# Machine-learning estimates for real and hypothetical materials (not simulated directly)

Hf₃₆Si₁₈GeP₁₇ (P3̄m1); ML-r2SCAN; mean atomic volume 18.2 Å³ per atom
SiV₄Te₄S₄ (F4̄3m); ML-r2SCAN; band gap pressure coefficient -21 meV/GPa
HfV₈PbSi₂C₆ (F4̄3m); ML-r2SCAN; mean atomic volume 11.8 Å³ per atom
SrTiSn₂O₇ (P2₁/c); ML-r2SCAN; mean acoustic wave velocity 3.98 km s⁻¹
a-Al₁₇.₄Ti₁₄.₈La₄.₈O₆₃; ML-r2SCAN+rVV10 (remark: a learned potential made the glass); average distance between bonded atoms 2.000 Å
SrAl₂O₄ (strontium monoaluminate) (P2₁/m), Gd substitutional on Sr; ML-r2SCAN with HSE06 band edges (remark: further charges may be stable; 4f levels left out); transition level ε(0/-) measured down from the CBM 0.36 eV
K₂LiCoH₆ (P3̄m1); ML-r2SCAN shifted to the HSE06 gap; Δn at 589 nm 0.043
SnW₂Se₆ (P312); ML-r2SCAN+rVV10; product of resistivity and electron mean free path along the most favourable axis 60.1 ×10⁻¹⁶ Ω m²
SrIrZnSn (Amm2); ML-r2SCAN; bandgap calculated with spin–orbit coupling (SOC) 0.00 eV
CuPbMn2O7 (Cmmm); ML-r2SCAN+U; maximum atomic magnetic moment μ_max 2.58 μ_B
Fe2Co3Sb2Pt (P21/m); ML-r2SCAN; transverse speed of sound 2.15 km s⁻¹
Rb₂KP (P6₃/mmc); ML-r2SCAN+rVV10 shifted to the HSE06 gap; direct absorption onset at α = 10 μm⁻¹ 1.85 eV